Throughout this document, values are a machine-learned model's estimates of what the named functional would produce, not calculations or measurements. Some random noise has been added.

The value we adopt for the surrogate HSE06 pair binding energy for neutral pair from neutral constituents (> 0 is attractive) of the hydrogen-silver pair (H_As–Ag_i) in zinc-blende GaAs is 2.50 eV.
Here the binding energy Eb (neutral defects, energy cost of separating the pair) for a vacancy–S defect pair (v_Ga–S_Sb) in zinc-blende GaSb (#216) is given by surrogate HSE06 as 1.1 eV.
We report the surrogate HSE06 binding energy Eb (isolated defects minus complex) for neutral defects for an interstitial tungsten atom adjacent to phosphorus incorporated on the cerium sublattice in fluorite CeO₂ as 3.7 eV.
This section concerns a defect pair of a Fe interstitial and a Si vacancy (Feᵢ–V_Si) in β-N₄Si₃, whose E_bind (energy released on pairing) for neutral defects in surrogate HSE06 is 9.2 eV.
The surrogate HSE06 functional places the binding energy (positive if they attract) (between neutral defects) for the Al_{i}–W_{i} complex in bixbyite indium(III) oxide (Ia-3) at -0.43 eV.
The predicted binding energy (positive if they attract) (between neutral defects) for a phosphorus atom occupying an oxygen lattice site next to a tin atom occupying a hafnium lattice site in hafnon (hafnium orthosilicate), using surrogate HSE06, is 1.0 eV.
For reference, the surrogate HSE06 binding energy for neutral pair from neutral constituents (energy cost of separating the pair) for Ge replacing Al paired with an interstitial Na atom in zinc-blende aluminum arsenide is about 0.13 eV.
Surrogate HSE06 binding energy (positive if they attract) (between neutral defects) for Sb replacing As adjacent to F replacing As in zinc-blende boron arsenide: 0.4 eV.
Here the binding energy (positive if they attract) (between neutral defects) for a Mo–Sn defect pair (Moᵢ–Sn_Si) in N2 O1 Si2 (Cmc2₁, No. 36) is given by surrogate HSE06 as 1.1 eV.
For the first-neighbour pair formed by F on the S sublattice and an extra Nb atom on the monolayer in 1L-MoS2, the neutral complex binding energy expected from surrogate HSE06 is 2.8 eV.
System: an interstitial Zr atom complexed with C-site S in 3C-SiC; functional: surrogate HSE06; binding energy (positive if they attract) (between neutral defects): 0.1 eV.
Applied to Br on C's site next to Nb on Si's site in 3C-SiC (F-43m), surrogate HSE06 gives the binding energy (neutral defects, isolated defects minus complex) as 0.5 eV.
When an antimony–sulfur defect pair (Sb_O–S_O) in beta-gallium oxide (C2/m, no. 12) is treated with surrogate HSE06, the binding energy (positive if they attract) (between neutral defects) is -0.8 eV.
If you need the binding energy (energy released when two neutral defects form a neutral pair) for the nearest-neighbour pair of an adsorbed Mo atom and Sb at a site normally held by Mo in 1L-MoTe2, surrogate HSE06 gives 3.0 eV.
